AgGa [No. 123] by ML-DFT (r2SCAN) → predicted band gap E_g 0.00 eV
TiSnGe6O16 [No. 8] by ML-DFT (r2SCAN) → electron band mass 0.67 m₀
V3Al4Ge2 [No. 5], neutral vacant vanadium site (Va(V)), V-rich by ML-DFT (r2SCAN) → formation energy 1.99 eV
a-ZrO2 with a TaV metal gate by ML-DFT (r2SCAN) (remark: a learned potential made the glass) → unrelaxed interfacial separation energy per unit area 3.86 J/m²